Machine-learning estimates, not calculations

## 4H-SiC, 1NN complex of As at a site normally held by Si with one Mo atom in place of a host Si atom
ML-HSE06 results
remark: shallow levels aren't counted
+2/+1 charge-state transition energy above the VBM: 1.11 eV

## wurtzite GaN, In on Ga's site next to Sr on Ga's site
ML-predicted HSE06 results
remark: shallow levels aren't counted
0/-1 level, VBM-referenced: 0.69 eV

## 2H-WSe2, Cd on W's site next to Ti on W's site
ML-HSE06 results
remark: shallow levels aren't counted
(0/-1) level measured from the valence band maximum: 0.21 eV

## alpha-quartz SiO2 [P3221], complex of Be substituting for Si and As substituting for Si at nearest-neighbour separation
estimated HSE06 results
remark: shallow levels aren't counted
ε(0/-1) above the valence band maximum: 2 eV

## ZB GaAs, complex of a K atom at an interstitial site and a Li_i interstitial
estimated HSE06 results
remark: shallow levels aren't counted
thermodynamic charge transition level (+2/0) from the valence band: 1.26 eV

## α-Al2O3 [R-3c], In on Al's site next to Y on Al's site
ML-estimated HSE06 results
remark: shallow levels aren't counted
E(0/-2) − E_VBM: 7.5 eV

## monoclinic Ga2O3, Ti substituting for Ga paired with substitutional Ti on the Ga sublattice
ML-estimated HSE06 results
remark: shallow levels aren't counted
transition level above valence band (+2/+1): 3.11 eV

## hexagonal La2O3 [P-3m1], single Si atom replacing La and a single P atom replacing O on neighbouring sites
ML-estimated HSE06 results
remark: shallow levels aren't counted
E(+2/0) − E_VBM: 2.64 eV

## SiGe, ordered as zinc blende (the real alloy is random), Sn on Ge's site next to interstitial Cu
ML-HSE06 results
remark: shallow levels aren't counted
+1/-1 ionization level above the VBM: 1 eV

## bixbyite In2O3, N on O's site next to interstitial Co
estimated HSE06 results
remark: shallow levels aren't counted
ε(+1/0) above the valence band maximum: 2.54 eV

## monoclinic HfO2 [P21/c], Zr on Hf's site next to interstitial vanadium (V, which isn't a vacancy)
surrogate HSE results
remark: shallow levels aren't counted
(+/0) charge transition level above the VBM: 3.97 eV

## monoclinic ZrO2, one Cl atom in place of a host O atom and the Hf_Zr substitutional defect side by side
ML-estimated HSE06 results
remark: shallow levels aren't counted
energy of the +1/0 transition above the valence band top: 4.77 eV

## HfZrO4 [Pc], nearest-neighbor pair of a Si atom occupying a Hf site and substitutional Se on the O sublattice, an ordered alloy
ML-HSE06 results
remark: shallow levels aren't counted
ε(+2/0) referenced to the valence band edge: 2 eV

## cubic Sc2O3, Hf on Sc's site next to S on O's site
ML-predicted HSE06 results
remark: shallow levels aren't counted
transition level above valence band (+5/+3): 1.02 eV

## β-Si3N4, nearest-neighbour pair of one Mg atom in place of a host Si atom and C at a site normally held by N
ML-predicted HSE06 results
remark: shallow levels aren't counted
ε(+2/+1) above the valence band maximum: 0.76 eV

## 2H-AlN, Ga_Al-Ni_i pair
ML-HSE06 results
remark: shallow levels aren't counted
transition level for 0/-1 relative to the VBM: 5.45 eV

## rutile SnO2, single Cr interstitial as a nearest neighbour of the Al_Sn substitutional defect
ML-predicted HSE06 results
remark: shallow levels aren't counted
ε(+2/+1) − E_V: 2.04 eV

## silicon, Au_Si-Pt_Si pair
ML-HSE06 results
remark: shallow levels aren't counted
E(-1/-2) − E_VBM: 1.04 eV

## 2H-MoS2 [P63/mmc], vacancy of S next to interstitial Cl
ML-predicted HSE06 results
remark: shallow levels aren't counted
E(0/-1) − E_VBM: 0.86 eV

## hexagonal BN, Cl_N-H_i complex
estimated HSE06 results
remark: shallow levels aren't counted
+3/+1 ionization level above the VBM: 0.27 eV

## In0.5Ga0.5As, with In and Ga in alternate (001) planes (the real alloy is mostly random), Mo in place of one Ga atom next to the In vacancy
ML-estimated HSE06 results
remark: shallow levels aren't counted
ε(0/-1) above the valence band maximum: 0.24 eV

## hafnon (HfSiO4), Ga_Si substitution next to a missing Hf atom
estimated HSE06 results
remark: shallow levels aren't counted
location of ε(+1/0) above the valence band edge: 0.93 eV

## bulk 2H-WS2, Ti_W substitution next to an O atom at an interstitial site
ML-predicted HSE06 results
remark: shallow levels aren't counted
thermodynamic charge transition level (-1/-2) from the valence band: 0.8 eV

## rhombohedral LaAlO3 [R-3c], Sc at a site normally held by La as a nearest neighbour of the Be interstitial
estimated HSE06 results
remark: shallow levels aren't counted
thermodynamic charge transition level (+2/0) from the valence band: 4.68 eV

## C [Fd-3m], Al_C substitution next to Bi at a C site
ML-HSE06 results
remark: shallow levels aren't counted
(+2/+1) level measured from the valence band maximum: 1.24 eV

## bixbyite Y2O3, Ti_Y-Y_O pair
surrogate HSE06 results
remark: shallow levels aren't counted
E(+4/+2) − E_VBM: 2.86 eV

## zinc-blende InP [F-43m], Ti at a site normally held by In immediately neighbouring the Se_P substitutional defect
ML-predicted HSE06 results
remark: shallow levels aren't counted
+2/+1 thermodynamic level (from VBM): 0.47 eV

## ceria (CeO2) [Fm-3m], As occupying one O site and one Cl atom in place of a host O atom side by side
ML-predicted HSE06 results
remark: shallow levels aren't counted
+6/+4 thermodynamic level (from VBM): 1.44 eV

## CaF2 [Fm-3m], In on the Ca site paired with interstitial O
ML-predicted HSE06 results
remark: shallow levels aren't counted
transition level above valence band (0/-1): 4.18 eV